Estimates for ideal, clean interfaces

P-6m2 NbN(10-10) with a Cmcm ScSi(010) overlayer by ML-predicted r²SCAN+rVV10 → work of separation 2.38 J/m²